Output of a DFT surrogate for possibly hypothetical materials.

BaAu2CaTe2Se2 (space group C2) by ML-r2SCAN+rVV10 shifted to the HSE06 gap → direct absorption edge (α = 1 μm⁻¹) 1.29 eV
Na2MnAl2S6 (space group C2/m, monoclinic) by ML-r2SCAN shifted to the HSE06 gap → direct absorption edge (α = 1 μm⁻¹) 1.83 eV
InAsO4 (space group Pmmn, orthorhombic) by ML-r2SCAN shifted to the HSE06 gap + spin-orbit coupling → direct absorption edge (α = 1 μm⁻¹) 4.09 eV
Ba3Ca3Lu2As6 (space group Cmce, orthorhombic) by ML-r2SCAN+rVV10 shifted to the HSE06 gap → direct absorption edge (α = 1 μm⁻¹) 1.69 eV
Nb2O3(SeO3)2 (space group P-62m, hexagonal) by ML-r2SCAN shifted to the HSE06 gap → direct absorption edge (α = 1 μm⁻¹) 4.17 eV
K2AgGaO3 (space group P21/c) by ML-r2SCAN shifted to the HSE06 gap → direct absorption edge (α = 1 μm⁻¹) 3.75 eV
LuCoNpO6 (space group P312, trigonal) by ML-r2SCAN shifted to the HSE06 gap → direct absorption edge (α = 1 μm⁻¹) 3.06 eV
C17H19BrN2O (space group P-1, triclinic) by ML-r2SCAN+rVV10 shifted to the HSE06 gap → direct absorption edge (α = 1 μm⁻¹) 3.86 eV
Cu2UO2(PO4)2 (space group C2/m, monoclinic) by ML-r2SCAN shifted to the HSE06 gap → direct absorption edge (α = 1 μm⁻¹) 4.01 eV
ZrH4C6O10 (space group C2/c, monoclinic) by ML-r2SCAN+rVV10 shifted to the HSE06 gap → direct absorption edge (α = 1 μm⁻¹) 4.69 eV
K3Y2BiSe6 (space group C2/m, monoclinic) by ML-r2SCAN shifted to the HSE06 gap + spin-orbit coupling → direct absorption edge (α = 1 μm⁻¹) 2.74 eV
K2RbIn3Sn3Se12 (space group C2/c, monoclinic) by ML-r2SCAN+rVV10 shifted to the HSE06 gap → direct absorption edge (α = 1 μm⁻¹) 2.39 eV
Tl5Na3F8 (space group R-3m, rhombohedral) by ML-r2SCAN+rVV10 shifted to the HSE06 gap → direct absorption edge (α = 1 μm⁻¹) 3.66 eV
CaY2Po4 (space group C2/m) by ML-r2SCAN+rVV10 shifted to the HSE06 gap → direct absorption edge (α = 1 μm⁻¹) 1.98 eV
Fr2RbInH6 (space group Fm-3m, cubic) by ML-r2SCAN shifted to the HSE06 gap → direct absorption edge (α = 1 μm⁻¹) 3.70 eV
Rb2NaTiBr6 (space group Pna21, orthorhombic) by ML-r2SCAN+U+rVV10 shifted to the HSE06 gap → direct absorption edge (α = 1 μm⁻¹) 2.96 eV
Sr4CaAu2O8 (space group I4/mmm, tetragonal) by ML-r2SCAN shifted to the HSE06 gap → direct absorption edge (α = 1 μm⁻¹) 3.83 eV
TlZnBO3 (space group P-1) by ML-r2SCAN shifted to the HSE06 gap → direct absorption edge (α = 1 μm⁻¹) 4.15 eV
LiAl(TiN2)2 (space group Pbcn, orthorhombic) by ML-r2SCAN shifted to the HSE06 gap → direct absorption edge (α = 1 μm⁻¹) 2.29 eV
Ca4CeGePbO10 (space group P1, triclinic) by ML-r2SCAN shifted to the HSE06 gap → direct absorption edge (α = 1 μm⁻¹) 3.75 eV
Sr3CaMn2Ti2O12 (space group Cmm2) by ML-r2SCAN+U shifted to the HSE06 gap → direct absorption edge (α = 1 μm⁻¹) 2.69 eV
Sr2ScNpSe6 (space group P21/c, monoclinic) by ML-r2SCAN+rVV10 shifted to the HSE06 gap → direct absorption edge (α = 1 μm⁻¹) 1.22 eV
K3CrSe3 (space group Cmce, orthorhombic) by ML-r2SCAN+rVV10 shifted to the HSE06 gap → direct absorption edge (α = 1 μm⁻¹) 1.71 eV
KSnSb (space group P63mc, hexagonal) by ML-r2SCAN+rVV10 shifted to the HSE06 gap → direct absorption edge (α = 1 μm⁻¹) 1.00 eV